Ba3Ca4Sc3Sb3Rh6 [P4/mmm] by ML-r²SCAN -> room-temperature resistivity 47 micro-ohm cm
Ca4P2O [I4/mmm], (001) surface, from the bulk band edges by ML-r²SCAN -> valence band maximum below the vacuum level 3.7 eV
HfTe₄ [P4/mcc, No. 124] by ML-r2SCAN+rVV10 -> enthalpy of formation -0.6 eV per atom
a-(HfO₂)₀.₇₂₆(La₂O₃)₀.₂₁₇(Ta₂O₅)₀.₀₅₇ by ML-r2SCAN with HSE06's shift (remark: a learned potential made the glass; this method failed a lab check) -> predicted band gap energy by the Tauc method 5.3 eV
β-AlGa₀.₇₅In₀.₂₅O₃/β-Al₁.₅In₀.₂₅Ga₀.₂₅O₃ heterostructure on a (2̄01) β-Ga₂O₃ substrate by an ML model of a dielectric-dependent hybrid with spin–orbit coupling (remark: this method failed a lab check) -> valence band offset ΔE_v (positive if lower in β-Al₁.₅In₀.₂₅Ga₀.₂₅O₃) 0.1 eV
LaGa₄Ni₇Ge₃ [I4mm, No. 107] by ML-r²SCAN -> Drude plasma frequency 3.7 eV
Fm-3m SnF3(111) on P42/mnm SnO2(100) by ML-r2SCAN+rVV10 with HSE06 band edges -> valence band offset ΔE_v (positive if lower in SnO₂) 1.3 eV
amorphous Ni49Pt26B15P10 by ML-r²SCAN (remark: a learned potential made the glass; the modulus is about 15% above a fully relaxed glass's) -> elastic modulus 113 GPa
K(110) on ZrO2(001) (baddeleyite structure) by ML-r2SCAN+rVV10 with HSE06 band edges -> n-type Schottky barrier height 0.5 eV
YRh₂ contact to Si(001), with interfacial S by ML-r²SCAN -> interface energy E_int -0.7 J/m²
Ag₂GaAl₂ [P3̄m1, No. 164] by ML-r²SCAN -> modulus of rigidity (G) 29 GPa
a-Ge₂₁As₁₃Te₄₃S₂₃ by ML-r2SCAN+rVV10 (remark: a learned potential made the glass) -> mass density 4.6 g cm⁻³
NdHoMnFeC4 [P3m1] by ML-r²SCAN -> bulk modulus B_0 143 GPa
Nb5Si3 on Ge(110) by ML-r²SCAN -> interface energy E_int 1.2 J/m²
Y₈Sc₂₃VO₄₈ [P2, No. 3] by ML-r²SCAN -> static k value 17
Sr₂Ca₂MgCuP₆ [P3̄m1, No. 164] by ML-r²SCAN -> enthalpy of formation -1.0 eV per atom